Approximate values: calculated results with some random noise added.

The approximate r²SCAN with HSE06 band edges number for the hole barrier of Sn4As3 on AlGaN2(000-1) (remark: this method failed its lab check) is about 1.7 eV.
At the approximate r²SCAN+rVV10 with HSE06 band edges level, the hole barrier for tetragonal Ta2Ni(110)/cubic CdSe(110) (remark: this method failed a lab check: a barrier's change between two metals on one substrate) is about 1.88 eV.
Applied to the CoSi2/4H-SiC(000-1) metal-semiconductor junction (remark: this method failed its lab check), approximate r²SCAN with HSE06 band edges gives the hole barrier as 2.17 eV.
With the approximate r²SCAN+rVV10 with HSE06 band edges functional, the hole barrier for L12 ThRh3(100)/cubic SrO(100) (remark: this method failed a lab check: a barrier's change between two metals on one substrate) works out to 2.65 eV.
Here the hole barrier for the Ta/AlAs(110) metal-semiconductor junction (remark: this method failed a lab check: a barrier's change between two contacts on one III–V crystal; this method failed a lab check: a barrier's change between two nitrides or other such compounds on Si or Ge) is given by approximate r²SCAN with HSE06 band edges as 1.39 eV.
